Values estimated by a neural network for real and hypothetical materials:

crystal  space group  system  method  remark  E_vac − E_VBM [eV]
AgCd2NdS4  I-42m  (110) surface  ML-r2SCAN+rVV10  4f levels left out  5.9
tetragonal Zn2OSe(102)  I-42d  -  ML-r²SCAN  -  6.0
orthorhombic Pb2ZnMoO6(010)  Imm2  -  ML-r²SCAN  -  6.5
orthorhombic SnTe(010)  Ama2  -  ML-r²SCAN  -  4.4